Values estimated by a neural network for possibly hypothetical materials (not first-principles results):

[ML-DFT (r2SCAN)] Sc6Zn2Ga (space group Immm): longitudinal wave speed c_L = 5.55 km/s